Estimates, from a fitted model

# ML-estimated band gap energy [eV]; ML-estimated bulk modulus B [gigapascals]; ML-estimated static dielectric constant; ML-estimated Young modulus [gigapascals]; ML-estimated thermal conductivity [W m⁻¹ K⁻¹]
lutetium praseodymium vanadium oxide Lu$_{0.44}$Pr$_{0.56}$VO$_4$, 3.41, 122, 11.5, 125, 5.7
barium aluminum arsenide Ba$_6$Al$_5$As$_9$, 1.37, 41.4, 15.7, 60, 1.54
Zn$_4$Rb$_{10}$Ge$_4$S$_{17}$, 3.30, 22.9, 7.4, 27.3, 0.96
PRuSe, 1.10, 152, 23.8, 265, 15.1
Nd$_3$LaS$_3$O$_3$, 2.93, 97, 20.3, 118, 2.14
Zr0.97Se1.88S0.12 [P-3m1], 1.11, 36.6, 38.9, 58, 4.57
lithium palladium bromide Li$_2$PdBr$_6$, 1.32, 18.0, 8.0, 19.3, 1.41
BaY2CoS5 [I4/mcm], 1.48, 65, 17.9, 88, 1.15
In$_{0.999}$O$_{0.999}$B$_{0.002}$, 1.79, 91, 11.0, 76, 16.5
AgInGe$_3$S$_8$, 2.51, 31.9, 10.1, 42.5, 0.90
Co$_4$SiC$_4$, 0.56, 224, 23.3, 256, 10.1
MnSbS$_2$I, 1.72, 30.7, 33.0, 40.0, 0.99
RbAg$_2$BiO$_{0.03}$S$_{2.97}$, 1.55, 27.5, 25.7, 32.6, 0.282
CuZnGa$_{0.3}$In$_{0.7}$Se$_3$, 1.58, 60, 10.8, 68, 2.22
Al$_{0.04}$O$_2$Sn$_{0.96}$, 3.94, 213, 12.6, 259, 57
AlZn$_3$Ba$_3$Si$_3$As$_9$, 1.16, 53, 14.2, 74, 1.57
SrLi2Mg3Al2F16, 11.59, 77, 6.7, 96, 3.24
Cu$_3$Sb$_{0.7}$Ge$_{0.3}$Se$_4$, 0.53, 63, 13.9, 60, 2.03
aluminum nickel mercury sulfide Al$_4$NiHg$_2$S$_9$, 2.17, 48.6, 11.0, 58, 1.10
Ca0.13Zn0.87O, 3.42, 124, 9.1, 97, 6.9
cubic gallium indium phosphide Ga$_{0.95}$In$_{0.05}$P [F-43m], 2.26, 85, 11.2, 130, 34.9
aluminum ytterbium oxide Al$_{1.99}$Yb$_{0.01}$O$_3$, 8.31, 248, 10.1, 410, 26.8
TaYSe2O8, 4.21, 61, 23.1, 105, 1.72
cesium gadolinium magnesium sulfide CsGdMgS$_3$, 3.92, 33.6, 11.3, 47.2, 1.06